| crystal | space group | case | functional | result |
|---|---|---|---|---|
| K3Sb3O12B2 | No. 15 | (100)-oriented surface | ML-r²SCAN | surface energy σ 0.80 J m-2 |
| Tl6In2Bi2W3O26 | Pbca | - | ML-r²SCAN | average LTC at 300 K excluding isotope scattering, from r2SCAN Boltzmann transport calculations 1.96 W/m-K |